# Predictions of a model fitted to DFT for materials that may not exist (not calculations)

Calculations on rhombohedral MoOS in R3m (300 K) with ML-r2SCAN+rVV10 yield a v_median of heat-carrying phonons of 4.15 km/s.
Calculations on orthorhombic Sr4AlTaO8 in Cmmm (300 K) with ML-r2SCAN+U yield a v_median of heat-carrying phonons of 3.23 km/s.
With ML-r2SCAN+rVV10, we obtain for tetragonal Ga4GeSb2Te in I-42m (300 K) a v_median of heat-carrying phonons of 2.14 km/s.
Calculations on rhombohedral aluminium trifluoride in R-3c (300 K) with ML-r2SCAN+U yield a v_median of heat-carrying phonons of 4.15 km/s.
With ML-r²SCAN, we obtain for trigonal YIn5N6 in P31m (300 K) a v_median of heat-carrying phonons of 2.71 km/s.
Calculations on trigonal CaSrAg2As2 in P-3m1 (300 K) with ML-r2SCAN+rVV10 yield a v_median of heat-carrying phonons of 2.06 km/s.
With ML-r²SCAN, we obtain for trigonal KPbZn2(CaO3)2F in P-31c (300 K) a v_median of heat-carrying phonons of 2.58 km/s.
With ML-r2SCAN+rVV10, we obtain for orthorhombic ordered CdTe0.25S0.75 in Pmm2 (300 K) a v_median of heat-carrying phonons of 1.72 km/s.